Surrogate-model predictions for real and hypothetical materials (not simulated directly)

With an ML model of a dielectric-dependent hybrid+SOC, we obtain for the K₀.₅Ag₀.₅TaO₃/YAlO₃ interface grown on SrTiO₃(001) (remark: this method failed a lab check) a barrier height for electrons going from K₀.₅Ag₀.₅TaO₃ to YAlO₃ of 3.02 eV.